# Learned estimates of DFT results for known or invented materials (not first-principles results)

ML-DFT-r2SCAN gives NiY2SrO5 (Immm) a net magnetization of 0.001 T.

ML-DFT-r2SCAN predicts that Hf2RuNi9 (I4/mmm) has a net magnetization of 0.282 T.

ML-r²SCAN+U predicts that UCe4O10 (I4/m) has a net magnetization of 0.096 T.

ML-DFT-r2SCAN predicts that Pt12Ni18Re3V5Sc2 (Amm2) has a net magnetization of 0.032 T.